Estimated by a model fitted to DFT

| Compound | Space group | System | Theory | Remark | Result |
|---|---|---|---|---|---|
| wurtzite ZnO | P63mc | F on O's site next to Mo on Zn's site | ML-estimated HSE06 | shallow levels aren't counted | Ec − ε(+3/+2) 1.32 eV |
| rutile SnO2 | P42/mnm | defect pair of a substitutional magnesium impurity at the tin site and a substitutional carbon impurity at the tin site (Mg_Sn–C_Sn) | ML-HSE06 | shallow levels aren't counted | Ec − ε(+1/0) 2.15 eV |
| 2H-AlN | - | defect pair of a substitutional silicon impurity at the aluminum site and a substitutional manganese impurity at the aluminum site (Si_Al–Mn_Al) | ML-predicted HSE06 | shallow levels aren't counted | Ec − ε(+2/+1) 4.82 eV |
| zinc-blende GaAs | - | defect pair of a substitutional calcium impurity at the gallium site and a substitutional beryllium impurity at the gallium site (Ca_Ga–Be_Ga) | estimated HSE06 | shallow levels aren't counted | Ec − ε(−1/−2) 1.08 eV |
| fluorite CaF2 | - | defect pair of cobalt in an interstitial position and a substitutional cadmium impurity at the calcium site (Co_i–Cd_Ca) | ML-estimated HSE06 | shallow levels aren't counted | Ec − ε(0/−1) 1.59 eV |
| α-Al2O3 | R-3c | defect pair of a substitutional niobium impurity at the aluminum site and a substitutional chlorine impurity at the oxygen site (Nb_Al–Cl_O) | surrogate HSE06 | shallow levels aren't counted | Ec − ε(+3/+2) 4.84 eV |
| rhombohedral LaAlO3 | R-3c | defect pair of a substitutional magnesium impurity at the lanthanum site and a substitutional gallium impurity at the aluminum site (Mg_La–Ga_Al) | surrogate HSE06 | shallow levels aren't counted | Ec − ε(0/−1) 4.88 eV |
| wurtzite GaN | P63mc | Al on Ga's site next to interstitial Fe | ML-HSE06 | shallow levels aren't counted | Ec − ε(+1/0) 0.55 eV |
| monoclinic HfO2 | P21/c | interstitial Be next to interstitial Ni | ML-HSE06 | shallow levels aren't counted | Ec − ε(0/−1) 0.41 eV |
| bixbyite In2O3 | Ia-3 | defect pair of vanadium in an interstitial position and lithium in an interstitial position | ML-estimated HSE06 | shallow levels aren't counted | Ec − ε(+4/+3) 0.94 eV |
| alpha-quartz SiO2 | - | defect pair of a substitutional tellurium impurity at the oxygen site and a substitutional carbon impurity at the silicon site (Te_O–C_Si) | ML-estimated HSE06 | shallow levels aren't counted | Ec − ε(0/−2) 0.75 eV |
| 2H-MoS2 | P63/mmc | K on Mo's site next to Re on Mo's site | ML-predicted HSE06 | shallow levels aren't counted | Ec − ε(0/−1) 1.03 eV |
| beta-Ga2O3 | C2/m | Fe on Ga's site next to interstitial F | ML-predicted HSE06 | shallow levels aren't counted | Ec − ε(+1/0) 3.51 eV |
| m-ZrO2 | - | defect pair of a substitutional gallium impurity at the zirconium site and a substitutional boron impurity at the zirconium site (Ga_Zr–B_Zr) | estimated HSE06 | shallow levels aren't counted | Ec − ε(0/−2) 3.77 eV |